Surrogate-model predictions

ML-predicted r2SCAN+rVV10 predicts that Fm-3m Cu(100) on R-3c IrF3(10-14) (remark: this method failed a lab check: work of separation) has an ideal work of separation of 2.6 J/m2.
ML-predicted r2SCAN+rVV10 predicts that an YPt2 (100)/Bi2TeO6 (010) junction (remark: this method failed a lab check: work of separation) has an ideal work of separation of 3.4 J/m2.
ML-predicted r2SCAN+rVV10 predicts that a V (100)/Cd (0001) junction has an ideal work of separation of 2.3 J/m2.
ML-predicted r2SCAN+rVV10 predicts that a ThO2 (110)/CuAlS2 (101) junction has an ideal work of separation of 1.1 J/m2.
ML-predicted r2SCAN+rVV10 predicts that a PtCoO2 (0001)/Ti6Ge5 (110) junction has an ideal work of separation of 6.1 J/m2.
ML-predicted r2SCAN+rVV10 gives a CuAl2 (110)/AlF3 (0001) junction (remark: this method failed a lab check: work of separation) an ideal work of separation of 0.6 J/m2.
ML-predicted r2SCAN+rVV10 predicts that a Ti5Si3 (0001)/PbTi3O7 (001) junction (remark: this method failed a lab check: work of separation) has an ideal work of separation of 2.6 J/m2.
ML-predicted r2SCAN+rVV10 gives In(101) on RuO2(100) (rutile structure) (remark: this method has passed no lab check, and failed one on pairs that react) an ideal work of separation of 1.6 J/m2.
ML-predicted r2SCAN+rVV10 gives the Pt (111)/Ti2N (110) (anti-rutile type) interface (remark: this method has passed no lab check, and failed one on pairs that react) an ideal work of separation of 4.9 J/m2.
ML-predicted r2SCAN+rVV10 predicts that a W2C (010)/LiRhO2 (0001) junction (remark: this method failed a lab check: work of separation) has an ideal work of separation of 1.6 J/m2.
ML-predicted r2SCAN+rVV10 gives a ScNi2 (111)/ZrRu (111) junction an ideal work of separation of 5.2 J/m2.
ML-predicted r2SCAN+rVV10 predicts that a K2Se (111)/cubic ZnS (110) junction has an ideal work of separation of 0.3 J/m2.
ML-predicted r2SCAN+rVV10 predicts that a Sn (100)/Bi2Al4O9 (100) junction (remark: this method failed a lab check: work of separation) has an ideal work of separation of 0.3 J/m2.
ML-predicted r2SCAN+rVV10 gives Pm-3m PdCu3(100) on R-3m CdCN2(01-12) (remark: this method failed a lab check: work of separation) an ideal work of separation of 1.3 J/m2.
ML-predicted r2SCAN+rVV10 gives a PdCoO2 (01-12)/LaCuOSe (102) junction (remark: this method failed a lab check: work of separation) an ideal work of separation of 1.1 J/m2.
ML-predicted r2SCAN+rVV10 predicts that P63/mmc Hf(10-11) on Fm-3m KCl(100) (remark: this method failed a lab check: work of separation) has an ideal work of separation of 0.6 J/m2.